Neural-network predictions for real and hypothetical materials (not simulated directly):

Al0.0625Ga0.9375As0.3125P0.6875/Al0.375Ga0.625As on GaAs(001) / ML-HSE06 + spin-orbit coupling (remark: this method failed a lab check) / VBO (first layer − the second layer): -0.01 eV
AlAs0.125Sb0.875/Al0.4375Ga0.5625Sb on GaSb(001) / ML-HSE06 + spin-orbit coupling (remark: this method failed a lab check) / VBO (first layer − the second layer): -0.33 eV
junction between In$_{0.375}$Al$_{0.625}$As$_{0.625}$P$_{0.375}$ and In$_{0.125}$Al$_{0.875}$As$_{0.9375}$P$_{0.0625}$, pseudomorphic on In$_{0.25}$Ga$_{0.75}$P(001) / ML-HSE06 + spin-orbit coupling (remark: this method failed a lab check) / VBO (first layer − the second layer): 0.05 eV
junction between Ga$_{0.8125}$In$_{0.1875}$As and GaP, pseudomorphic on Al$_{0.625}$Ga$_{0.375}$As(001) / ML-HSE06 + spin-orbit coupling (remark: this method failed a lab check) / VBO (first layer − the second layer): 0.34 eV